# A fitted model's guesses for possibly hypothetical materials

| Crystal | Functional | Remark | Elastic modulus [GPa] |
|---|---|---|---|
| glassy niobium indium silicon lanthanum oxide (In/(Nb+In+Si+La) = 0.36, Si/(Nb+In+Si+La) = 0.09, La/(Nb+In+Si+La) = 0.09) | ML-r2SCAN+rVV10 | a learned potential made the glass | 85 |